Machine-learning estimates, not calculations

{"formula": "alpha-quartz O₂Si", "sg": "P3₂21", "case": "Re–As defect pair (Re_Si–As_Si)", "xc": "ML-predicted DFT-HSE06", "binding energy (positive if they attract) (Fermi level at mid-gap) [eV]": 0.9}
{"formula": "AsGa", "case": "Sr–Sb defect pair (Sr_Ga–Sb_Ga)", "xc": "ML-estimated DFT-HSE06", "binding energy (positive if they attract) (Sb_Ga(+2) + Sr_Ga(-1) → Sb_Ga–Sr_Ga(+1)) [eV]": 0.55}
{"formula": "AlN", "case": "Li–Ti defect pair (Liᵢ–Ti_Al)", "xc": "ML-estimated DFT-HSE06", "binding energy (positive if they attract) (Ti_Al(-1) + Li_i(+1) + e⁻ → Ti_Al–Li_i(-1)) [eV]": 1.26}
{"formula": "SeZn", "case": "Te–N defect pair (Te_Se–N_Se)", "xc": "ML-predicted DFT-HSE06", "binding energy (positive if they attract) (N_Se(-1) + Te_Se(0) → N_Se–Te_Se(-1)) [eV]": 0.23}
{"formula": "beta-Ga2O3", "sg": "C2/m", "case": "Zr on Ga's site next to Zr on Ga's site", "xc": "ML-estimated DFT-HSE06", "binding energy (positive if they attract) (Zr_Ga(+1) + Zr_Ga(+1) → Zr_Ga–Zr_Ga(+2)) [eV]": -0.31}
{"formula": "Si", "case": "Fe–Cl defect pair (Feᵢ–Clᵢ)", "xc": "surrogate DFT-HSE06", "binding energy (positive if they attract) (Fermi level at the conduction band's bottom) [eV]": 0.7}
{"formula": "cubic diamond (C)", "case": "F–S defect pair (Fᵢ–S_C)", "xc": "ML-predicted DFT-HSE06", "binding energy (positive if they attract) (Fermi level at the conduction band's bottom) [eV]": 0.94}
{"formula": "monoclinic O₂Zr", "case": "Ca–As defect pair (Ca_Zr–As_O)", "xc": "ML-estimated DFT-HSE06", "binding energy (positive if they attract) (As_O(+5) + Ca_Zr(-2) → As_O–Ca_Zr(+3)) [eV]": 2.82}
{"formula": "rutile O₂Ti", "case": "In–C defect pair (In_Ti–C_O)", "xc": "ML-predicted DFT-HSE06", "binding energy (positive if they attract) (C_O(-2) + In_Ti(-1) → C_O–In_Ti(-3)) [eV]": -0.17}
{"formula": "zinc-blende GeSi", "case": "O–F defect pair (Oᵢ–F_Ge), long-range-ordered alloy", "xc": "surrogate DFT-HSE06", "binding energy (positive if they attract) (F_Ge(-1) + O_i(0) → F_Ge–O_i(-1)) [eV]": 1.45}
{"formula": "HfO₂", "sg": "Pca2₁", "case": "Ti–Na defect pair (Ti_Hf–Na_Hf)", "xc": "ML-predicted DFT-HSE06", "binding energy (positive if they attract) (Na_Hf(-3) + Ti_Hf(-1) → Na_Hf–Ti_Hf(-4)) [eV]": -0.34}
{"formula": "corundum (Al₂O₃)", "case": "Mg–Li defect pair (Mg_Al–Li_Al)", "xc": "ML-estimated DFT-HSE06", "binding energy (positive if they attract) (Li_Al(-1) + Mg_Al(-1) → Li_Al–Mg_Al(-2)) [eV]": -0.13}
{"formula": "rutile GeO2", "sg": "P42/mnm", "case": "Mo on Ge's site next to a vacancy of Ge", "xc": "estimated DFT-HSE06", "binding energy (positive if they attract) (Mo_Ge(+2) + v_Ge(-4) → Mo_Ge–v_Ge(-2)) [eV]": 4.13}
{"formula": "A-La₂O₃", "case": "Ni–Si defect pair (Niᵢ–Si_La)", "xc": "ML-predicted DFT-HSE06", "binding energy (positive if they attract) (Si_La(+1) + Ni_i(+2) → Si_La–Ni_i(+3)) [eV]": 0.67}
{"formula": "InP", "case": "vacancy–Ca defect pair (V_P–Ca_In)", "xc": "surrogate DFT-HSE06", "binding energy (positive if they attract) (between neutral defects) [eV]": 2.03}
{"formula": "N₂OSi₂", "sg": "Cmc2₁", "case": "Fe–F defect pair (Fe_Si–F_O)", "xc": "estimated DFT-HSE06", "binding energy (positive if they attract) (F_O(0) + Fe_Si(-1) → F_O–Fe_Si(-1)) [eV]": 2.53}
{"formula": "bixbyite In₂O₃", "case": "Cr–As defect pair (Crᵢ–As_O)", "xc": "ML-predicted DFT-HSE06", "binding energy (positive if they attract) (As_O(+1) + Cr_i(+2) → As_O–Cr_i(+3)) [eV]": 0.27}
{"formula": "wurtzite zinc monoxide", "case": "pair made of B substituting for Zn and Y substituting for Zn", "xc": "ML-predicted DFT-HSE06", "binding energy (positive if they attract) (B_Zn(+1) + Y_Zn(+1) → B_Zn–Y_Zn(+2)) [eV]": -0.21}
{"formula": "HfSiO4", "sg": "I41/amd", "case": "Be on Hf's site next to interstitial Be", "xc": "ML-predicted DFT-HSE06", "binding energy (positive if they attract) (Be_Hf(-2) + Be_i(+2) → Be_Hf–Be_i(0)) [eV]": 3.51}
{"formula": "CuAu-I ordered InGaAs2", "sg": "P-4m2", "case": "vacancy of In next to interstitial F, an ordered alloy", "xc": "ML-DFT-HSE06", "binding energy (positive if they attract) (Fermi level at the valence band's top) [eV]": 1.39}
{"formula": "GaN", "case": "vacancy–In defect pair (V_N–In_Ga)", "xc": "surrogate DFT-HSE06", "binding energy (positive if they attract) (between neutral defects) [eV]": 0.75}
{"formula": "C-type O₃Y₂", "case": "Li–N defect pair (Liᵢ–N_O)", "xc": "ML-predicted DFT-HSE06", "binding energy (positive if they attract) (Fermi level at mid-gap) [eV]": 0.58}
{"formula": "tetragonal O₃SrTi", "case": "Y–Ga defect pair (Y_Sr–Ga_Ti)", "xc": "estimated DFT-HSE06", "binding energy (positive if they attract) (Ga_Ti(+1) + Y_Sr(+1) → Ga_Ti–Y_Sr(+2)) [eV]": -0.03}
{"formula": "InGaZnO4", "sg": "P2/m", "case": "As on Ga's site next to Cd on In's site, an ordered alloy", "xc": "ML-predicted DFT-HSE06", "binding energy (positive if they attract) (As_Ga(+2) + Cd_In(-1) → As_Ga–Cd_In(+1)) [eV]": 0.71}
{"formula": "Cu₂O", "sg": "Pn3̄m", "case": "La–Al defect pair (La_Cu–Al_Cu)", "xc": "ML-DFT-HSE06", "binding energy (positive if they attract) (Fermi level at the conduction band's bottom) [eV]": -0.98}
{"formula": "MgO", "case": "C–S defect pair (Cᵢ–S_O)", "xc": "ML-predicted DFT-HSE06", "binding energy (positive if they attract) (S_O(0) + C_i(+1) → S_O–C_i(+1)) [eV]": 0.38}
{"formula": "β-CSi", "case": "B–Al defect pair (B_Si–Al_C)", "xc": "estimated DFT-HSE06", "binding energy (positive if they attract) (Al_C(0) + B_Si(-1) → Al_C–B_Si(-1)) [eV]": 1.55}
{"formula": "rutile SnO2", "sg": "P42/mnm", "case": "vacancy of Sn next to interstitial Cl", "xc": "ML-estimated DFT-HSE06", "binding energy (positive if they attract) (Fermi level at mid-gap) [eV]": 2.4}
{"formula": "2H-MoS₂", "case": "N–Sr defect pair (Nᵢ–Sr_Mo)", "xc": "surrogate DFT-HSE06", "binding energy (positive if they attract) (between neutral defects) [eV]": 1.5}
{"formula": "c-AsB", "case": "Li–C defect pair (Li_B–C_As)", "xc": "ML-DFT-HSE06", "binding energy (positive if they attract) (C_As(-1) + Li_B(0) → C_As–Li_B(-1)) [eV]": 0.89}
{"formula": "AlAs", "case": "H–vacancy defect pair (Hᵢ–V_As)", "xc": "ML-estimated DFT-HSE06", "binding energy (positive if they attract) (v_As(0) + H_i(-1) → v_As–H_i(-1)) [eV]": 1.53}
{"formula": "beta-N₄Si₃", "case": "C–C defect pair (C_N–C_N)", "xc": "estimated DFT-HSE06", "binding energy (positive if they attract) (C_N(0) + C_N(0) → C_N–C_N(0)) [eV]": 0.83}